Approximate values from a learned model for known or invented materials (not calculations):

* Ga4SnO8 (C2/m), neutral v_O defect, O-rich chemical potentials: ML-HSE06 formation energy 4.23 eV
* MgCu4O5 (Cmc2_1), neutral v_O defect, O-rich chemical potentials: ML-r2SCAN formation energy 2.49 eV
* Ta49Ni11Al12 (P422), neutral v_Ta defect, Ta-rich chemical potentials: ML-r2SCAN formation energy 0.98 eV
* Ba2CTi2O7 (P-421m), neutral Ti vacancy, Ti-rich: ML-r2SCAN+U formation energy 9.94 eV